Machine-learning estimates, not calculations

Task: estimate the surrogate r2SCAN+rVV10 result for Fd-3m LuIr2(100) on Fm-3m Au(111).
Answer: work of separation 3 J/m^2

Task: estimate the surrogate r2SCAN+rVV10 result for cubic Ca(110) on a hexagonal Tm(0001) substrate.
Answer: work of separation 1.5 J/m^2

Q: What does surrogate r2SCAN+rVV10 give for tetragonal TiAl(101) on an orthorhombic Ta3N5(001) substrate (remark: this method failed a lab check: work of separation)?
A: The work of separation is 3.1 J/m^2.

Q: What does surrogate r2SCAN+rVV10 give for ferroelectric orthorhombic HfO2(110) on a monoclinic As2Se3(010) substrate?
A: The work of separation is 0.5 J/m^2.

Task: estimate the surrogate r2SCAN+rVV10 result for cubic SrTl(111) on a tetragonal LuPO4(100) substrate (remark: this method failed a lab check: work of separation).
Answer: work of separation 0.9 J/m^2

Q: What does surrogate r2SCAN+rVV10 give for Zn(0001) on top of LiF(110) (rock salt type) (remark: this method failed a lab check: a work of adhesion's change between two substrates)?
A: The work of separation is 0.5 J/m^2.

Q: What does surrogate r2SCAN+rVV10 give for cubic Fe(110) on a cubic GaAs(111)A substrate (remark: this method failed a lab check: work of separation)?
A: The work of separation is 2.5 J/m^2.

Q: What does surrogate r2SCAN+rVV10 give for Pm-3m MgAg(111) on Pnma SnSe(100) (remark: this method failed a lab check: work of separation)?
A: The work of separation is 0.9 J/m^2.

Q: What does surrogate r2SCAN+rVV10 give for tetragonal K2PdCl4(100) on a cubic ZnSe(111)B substrate?
A: The work of separation is 0.5 J/m^2.

Task: estimate the surrogate r2SCAN+rVV10 result for cubic HfB12(110) on a cubic LuRh2(110) substrate.
Answer: work of separation 5.3 J/m^2

Task: estimate the surrogate r2SCAN+rVV10 result for cubic Pd3Sn(100) on a L10 MnPt(101) substrate.
Answer: work of separation 3.5 J/m^2

Task: estimate the surrogate r2SCAN+rVV10 result for cubic YIr2(100) on a cubic YZn(100) substrate.
Answer: work of separation 3.8 J/m^2